Predictions of a model fitted to DFT for known or invented materials (not calculations).

At the ML-r2SCAN+rVV10 and r2SCAN level, the rubidium magnesium bromide RbMgBr3 (P63/mmc) shows a Frohlich constant for electrons of 3.29.